Machine-learning estimates, not calculations

a film of rhombohedral B13C2(01-12) on orthorhombic Ni3B(010) was studied in surrogate r2SCAN+rVV10, where its work of separation W_sep equals 4.89 J/m².